These calculated values have been blurred a little, so none is exact

4H-silicon carbide, vacancy–Sc complex (V_C–Sc_Si) by approximate HSE06 -> donor level (+1/0) below Ec 1.54 eV